| Formula | Functional | Electron barrier height [eV] |
|---|---|---|
| Cu(001) on Li2O(111) (antifluorite structure) | ML-r2SCAN+rVV10 with HSE06 band edges | 4.61 |
| Mg(0001) on AlF3(01−12) (rhombohedral trifluoride structure) | ML-r2SCAN+rVV10 with HSE06 band edges | 1.95 |
| CoAl(110)/SiC(110) (zinc blende type) interface | ML-r2SCAN+rVV10 with HSE06 band edges | 0.57 |
| TiN(001)/Sr-ended orthorhombic perovskite-type SrSnO₃(010) interface | ML-r2SCAN+rVV10 with HSE06 band edges | -0.36 |
| Cu(001)/zircon-type YPO₄(100) interface | ML-r2SCAN+rVV10 with HSE06 band edges | 3.47 |
| Rh(001)/scheelite-type HfGeO₄(001) interface | ML-r2SCAN+rVV10 with HSE06 band edges | 2.39 |
| Pb(001)/orthorhombic perovskite-type YAlO₃(100) interface | ML-r2SCAN+rVV10 with HSE06 band edges | 3.21 |
| Co(0001)/rhombohedral trifluoride-type AlF₃(101̄0) interface | ML-r2SCAN+rVV10 with HSE06 band edges | 2.87 |